Estimated by a model fitted to DFT

* wurtzite GaN (P63mc), nitrogen self-interstitial next to a vanadium interstitial defect: ML-estimated HSE06 hybrid DFT pairing energy for N_i[0] + vanadium_i[2+] → (N_i-vanadium_i)[2+] (isolated defects minus complex) 2.23 eV